# Values estimated by a neural network for materials that may not exist (not simulated directly)

Compound; Symmetry; System; Method; Remark; Result
GaAs/InAs on InP(001); -; -; ML-HSE06 with spin–orbit coupling; this method failed a lab check; conduction-band edge of InAs above that of GaAs -0.39 eV
hexagonal SrSiPb₃SO₉; P6₃/m, hexagonal; diffusion of interstitial strontium, ion charge: 2, path: the easiest; ML-HSE06 on a learned potential's paths; -; E_mig 0.65 eV
rhombohedral Bi; R3̄m, rhombohedral; silicon dissolved at low concentration; ML-r2SCAN+rVV10; -; solution energy relative to the elemental solute 1.23 eV
HfO(SO4); Pnma; -; ML-HSE06; -; electronic dielectric constant 2.78
NiTe₂/single-layer PbI₂ junction; -; -; ML-r2SCAN+rVV10; -; work per unit area to rigidly separate the interface 0.20 J m-2
P42/mnm MgH2(100) on P212121 ZnO2H2(001); -; -; ML-r2SCAN+rVV10; this method failed a lab check; work of separation W_sep 1.48 J m-2
Sc4HgI5; C2/m; -; ML-r2SCAN; -; shear elastic modulus 13.8 GPa
body-centered tetragonal In (101) on top of cubic BaS (100); -; -; ML-r2SCAN+rVV10 with HSE06 band edges; this method failed a lab check; n-type Schottky barrier height 0.70 eV
rock-salt LiF (100)/tetragonal K₂HgO₂ (001) stack, lattice match 2; -; -; ML-r2SCAN+rVV10; this method failed a lab check; work of separation W_sep 0.25 J m-2
(111̄) monoclinic Ag₂SnSeS₂ surface; Cc, monoclinic; -; ML-r2SCAN; -; ionization potential 5.73 eV
amorphous (Al₂O₃)₀.₄₃₉(CaO)₀.₃₁₇(TiO₂)₀.₂₄₅; -; -; ML-r2SCAN+rVV10; a learned potential made the glass; Young's modulus (Y) 112 GPa
tetragonal BeSnBi₂ intermetallic; P4/nmm, tetragonal; -; ML-r2SCAN+rVV10; -; unscreened plasma frequency 4.94 eV
orthorhombic BaPd₃Pt₂ intermetallic; Cmmm, orthorhombic; (201) surface; ML-r2SCAN; -; workfunction 3.93 eV
I4/mmm In(110) on P21 HfZrO4(102) [ferroelectric hafnia (210)]; -; -; ML-r2SCAN+rVV10 with HSE06 band edges; this method failed a lab check; n-type Schottky barrier height 1.78 eV
(120) tetragonal Zr₂HF surface; I4/m, tetragonal; -; ML-r2SCAN; -; surface energy 1.22 J m-2
tetragonal CsReO₄; I4₁/a, tetragonal; neutral oxygen monovacancy (V_O), oxygen chemical potential at its upper limit; ML-r2SCAN+rVV10; -; ΔE_f 4.21 eV
KGaBiSb3; Pnma; -; ML-r2SCAN+rVV10; -; isotopically pure average lattice thermal conductivity at 300 K (r2SCAN, BTE) 1.10 W m-1 K-1
amorphous (SiO₂)₀.₈₂₈(Sc₂O₃)₀.₀₇₅(TiO₂)₀.₀₉₇; -; -; an ML model of a learned potential; -; mass density 2.37 g/cm^3
CsGeSbS4; P21; -; ML-r2SCAN+rVV10; -; enthalpy of formation -0.73 eV/atom
Ca3AlC; Pm-3m; (110) surface; ML-r2SCAN; -; surface energy 0.72 J m-2
monoclinic K₃NbO₃S; P2₁/m, monoclinic; -; ML-r2SCAN; -; hole effective mass 11.3 m_e
cubic LiZrCoSn intermetallic; F4̄3m, cubic; temperature: 300; ML-r2SCAN+rVV10; -; isotopically pure average lattice thermal conductivity at 300 K (r2SCAN, BTE) 17.3 W m-1 K-1
interface between Ag (001) and Nb₂C (0001) (anti-CdI2 structure); -; -; ML-r2SCAN+rVV10; this method failed a lab check; work of separation W_sep 3.17 J m-2
monolayer ZrNCl on Ta(100); -; -; ML-r2SCAN+rVV10 with HSE06 band edges; this method failed a lab check; n-type Schottky barrier height -0.20 eV
a-HfO₂–crystalline W₃Zr interface; -; -; ML-r2SCAN; a learned potential made the glass; unrelaxed W_ad 3.49 J m-2
monoclinic sodium zinc zirconium fluoride (NaZnZr₂F₁₁); C2/m, monoclinic; -; ML-r2SCAN and HSE06; -; static dielectric constant κ 7.8
hexagonal magnesium beryllium telluride (MgBe₃Te₄); P6₃mc, hexagonal; (202̄1) surface, from the bulk band edges; ML-HSE06; -; ionization potential 5.70 eV
amorphous Ge₂₈Si₁₅Sb₁₆Se₃₀S₁₁; -; -; an ML model of a learned potential; -; mass density 4.10 g/cm^3
Bi(0001) on In2O3(0001) (corundum structure); -; -; ML-r2SCAN+rVV10; this method failed a lab check; work of separation W_sep 0.66 J m-2
monoclinic vanadium oxide (VO₂); P2₁/c, monoclinic; (001) surface; ML-r2SCAN+U; -; surface energy 0.82 J m-2
triclinic C₂₆H₂₆BrN₃O₃; P1, triclinic; -; ML-r2SCAN+rVV10; -; hole effective mass 13.1 m_e
tetragonal barium radium cobalt oxide (BaRa₃Co₃O₁₀); I4₁22, tetragonal; -; ML-r2SCAN; -; hole effective mass 4.7 m_e